Machine-learning estimates, not calculations

Formula	Symmetry	System	Functional	Binding energy of the pair in charge state -4 [eV]
monoclinic HfO2	P21/c	nearest-neighbour pair of Be at a site normally held by Hf and the Ba-on-Hf substitution	estimated HSE06	0.29